Estimates for ideal, clean interfaces

ML-r2SCAN+rVV10 gives P21/m niobium triselenide (10-1) deposited on Fm-3m thorium mononitride (100) a work of separation of 1.48 J/m2. ML-r2SCAN+rVV10 predicts that P63/mmc niobium diselenide (0001) deposited on Fddd RuAl2(001) (remark: this method failed a lab check: work of separation) has a work of separation of 1.28 J/m2. ML-r2SCAN+rVV10 predicts that Pm-3m NdZn(110) on Pm-3m ZrIr3(100) has a work of separation of 4.14 J/m2. ML-r2SCAN+rVV10 gives Cmcm LaRh(111) deposited on P63/mmc tantalum disulfide (0001) a work of separation of 1.93 J/m2. ML-r2SCAN+rVV10 gives Ta(110) on C-ended W2C(110) (ζ-Fe2N structure) (remark: this method has passed no lab check, and failed one on pairs that react) a work of separation of 4.69 J/m2. ML-r2SCAN+rVV10 gives P63/mmc zinc(0001) deposited on Pm-3m tetrairon nitride (111) a work of separation of 3.4 J/m2. ML-r2SCAN+rVV10 predicts that I4/mmm diplatinum silicide (112) deposited on Pnma lanthanum gallate (100) (remark: this method failed a lab check: work of separation) has a work of separation of 1.56 J/m2. ML-r2SCAN+rVV10 gives CuAu(101) on C(0001) (graphite structure) (remark: this method failed its lab check) a work of separation of 0.45 J/m2. ML-r2SCAN+rVV10 gives Fddd titanium disilicide (010) deposited on Fm-3m cobalt(100) a work of separation of 4.39 J/m2. ML-r2SCAN+rVV10 gives Fm-3m lead sulfide (100) deposited on Pa-3 platinum diphosphide (100) a work of separation of 1.25 J/m2. ML-r2SCAN+rVV10 predicts that Pm-3m HoTl(111) deposited on R-3m bismuth telluride (0001) (remark: this method failed a lab check: work of separation) has a work of separation of 1.83 J/m2. ML-r2SCAN+rVV10 predicts that Pnnm ruthenium diarsenide (001) deposited on F-43m copper(I) bromide (110) has a work of separation of 0.95 J/m2.